Surrogate-model predictions for real and hypothetical materials (not calculations):

Ti2WCu in P4/mmm
functional: ML-DFT-r2SCAN
Young's modulus: 138 GPa

Na6Y4BiMoO12 in C2
functional: ML-r2SCAN+U
Young's modulus: 129 GPa

TiMoOs2 in P4/mmm
functional: ML-DFT-r2SCAN
Young's modulus: 344 GPa

MgGd5Y2N8 in I4/mmm
functional: ML-DFT-r2SCAN
Young's modulus: 241 GPa

CaAg2 in P3
functional: ML-DFT-r2SCAN
Young's modulus: 47.0 GPa

Nb5Zn2Fe10Pt3 in C222
functional: ML-DFT-r2SCAN
Young's modulus: 180 GPa

Ag2ZnSiTe2Ca2 in C2
functional: ML-DFT-r2SCAN
Young's modulus: 56 GPa

Ba2MnCa2As2O2 in I4/mmm
functional: ML-DFT-r2SCAN
Young's modulus: 96 GPa

Ca3AuAl3Y2 in P-62m
functional: ML-r2SCAN+rVV10
Young's modulus: 77 GPa

La3Al4V24Co3Ag2 in P1
functional: ML-DFT-r2SCAN
Young's modulus: 120 GPa

ScRh2Bi in F-43m
functional: ML-r2SCAN+rVV10
Young's modulus: 71 GPa

TiZrPtZn in P4mm
functional: ML-DFT-r2SCAN
Young's modulus: 136 GPa